Assume the ML-estimated Vickers hardness of Ta$_{4}$PC$_{3}$ is 2200 HV.

Importantly, the ML-estimated H_V of Si0.96Ge0.04 is 9.1 GPa.

Here we consider YbMgAu$_{2}$, which has an ML-estimated indentation hardness of 2.07 GPa.

# room-temperature ML-estimated indentation hardness for Cu$_{0.95}$Pd$_{0.05}$
value = '1.72 GPa'